Note: every value here is a machine-learned estimate of the named method's result; none was calculated or measured. Some random noise has been added.

[estimated HSE] The E_b (neutral pair from neutral constituents, positive means attraction) for Br on Si's site next to Zn on Si's site in diamond cubic Si (Fd-3m) is 2.4 eV.
Method: estimated r²SCAN; property: interface segregation energy; structure: an interstitial nickel atom at the junction of RhIn and Si(100) (remark: an idealized interface); value: -1.5 eV.
Modelling Ir(001)/rutile-type TiO2(100) with chlorine at 9.9 atoms per nm² between film and substrate (remark: this method failed a lab check: a work of adhesion's change between two substrates) with estimated r2SCAN+rVV10, one finds that the relaxed work of separation (cost per unit area of detaching the film, with the impurity on the more favourable face) is 0.5 J m-2.
Checked the estimated HSE total neutral-cluster binding energy for a vacant site bordered by three Sn and one Al in substitutional positions in diamond cubic Si (Fd-3m) and got 3.8 eV.
Note on diamond cubic Si (Fd-3m) containing the boron interstitial attached to the vacancy-centred Be2V cluster: sequential binding energy (energy with which the preformed neutral cluster holds one further neutral interstitial) with estimated HSE is 4.01 eV.
